Estimated by a model fitted to DFT

| crystal | space group | system | method | remark | result |
|---|---|---|---|---|---|
| beta-Ga2O3 | No. 12 | substitutional Re impurity at the Ga site complexed with an interstitial Cl atom | surrogate HSE | shallow levels aren't counted | transition level below conduction band (0/-1) 0.32 eV |
| alpha-CaF2 | - | substitutional Sr impurity at the Ca site complexed with an interstitial H atom | estimated HSE | shallow levels aren't counted | transition level below conduction band (+2/+1) 9.13 eV |
| w-AlN | - | substitutional P impurity at the N site complexed with an interstitial H atom | ML-predicted HSE | shallow levels aren't counted | transition level below conduction band (+1/-1) 2.19 eV |
| alpha-quartz O2Si | No. 154 | substitutional Be impurity at the Si site complexed with a Si vacancy | ML-predicted HSE | shallow levels aren't counted | transition level below conduction band (-1/-2) 4.18 eV |
| A-type La2O3 | - | substitutional Cu impurity at the La site complexed with a substitutional Y impurity at the La site | surrogate HSE | shallow levels aren't counted | transition level below conduction band (-2/-4) 0.11 eV |
| wurtzite GaN | No. 186 | substitutional Ge impurity at the Ga site complexed with a substitutional Ta impurity at the Ga site | ML-HSE | shallow levels aren't counted | transition level below conduction band (+2/+1) 0.69 eV |
| m-HfO2 | - | substitutional Y impurity at the Hf site complexed with an interstitial Ni atom | ML-HSE | shallow levels aren't counted | transition level below conduction band (+1/0) 3.2 eV |
| 4H-CSi | - | substitutional Ge impurity at the C site complexed with a substitutional P impurity at the C site | estimated HSE | shallow levels aren't counted | transition level below conduction band (+2/+1) 3.05 eV |
| HfO4Zr | No. 7 | substitutional C impurity at the Zr site complexed with a substitutional La impurity at the Zr site, an ordered alloy | ML-estimated HSE | shallow levels aren't counted | transition level below conduction band (+3/+2) 5.17 eV |
| anatase TiO2 | I41/amd | vacancy of Ti next to interstitial vanadium (V, which isn't a vacancy) | surrogate HSE | shallow levels aren't counted | transition level below conduction band (-1/-2) 0.32 eV |